Approximate values from a learned model for known or invented materials:

We ran ML-DFT-r2SCAN on amorphous Se₀.₅Te₀.₄Sb₀.₀₅As₀.₀₅ (remark: a learned potential made the glass) and found that its static relative permittivity is 24.2.
When amorphous Pb₀.₅₅Se₀.₄₃As₀.₀₂ is calculated with ML-DFT-r2SCAN (remark: a learned potential made the glass), the static relative permittivity is 29.1.
When amorphous Se₀.₅₄Ga₀.₄₂P₀.₀₄ is calculated with ML-DFT-r2SCAN (remark: a learned potential made the glass), the static relative permittivity is 11.7.
We ran ML-DFT-r2SCAN on amorphous In₀.₅₄Ga₀.₄₆ (remark: a learned potential made the glass) and found that its static relative permittivity is 22.4.
We ran ML-DFT-r2SCAN on amorphous hafnium-carbon (70 at.% Hf and 30 at.% C, density 2.505 g/cm³) (remark: a learned potential made the glass) and found that its static relative permittivity is 16.9.
When amorphous Ga51Ge8Se36Te5 is calculated with ML-DFT-r2SCAN (remark: a learned potential made the glass), the static relative permittivity is 15.4.
When amorphous Al₀.₄₈La₀.₃₇Zr₀.₁₅Ox is calculated with ML-DFT-r2SCAN (remark: a learned potential made the glass), the static relative permittivity is 17.2.
We ran ML-DFT-r2SCAN on amorphous Zr33Nb23Co22La22 oxide (remark: a learned potential made the glass) and found that its static relative permittivity is 22.2.
We ran ML-DFT-r2SCAN on amorphous SiBNH (atomic ratio Si:B:N:H = 56:9:10:25, density 1.971 g/cm³) (remark: a learned potential made the glass) and found that its static relative permittivity is 11.7.
When amorphous Si₀.₅₇Al₀.₂₆Ca₀.₁₇Ox is calculated with ML-DFT-r2SCAN (remark: a learned potential made the glass), the static relative permittivity is 6.20.
When amorphous W₀.₄₁Al₀.₄La₀.₁₉Ox is calculated with ML-DFT-r2SCAN (remark: a learned potential made the glass), the static relative permittivity is 11.0.
When amorphous Bi61Nb24Hf15 oxide is calculated with ML-DFT-r2SCAN (remark: a learned potential made the glass), the static relative permittivity is 27.0.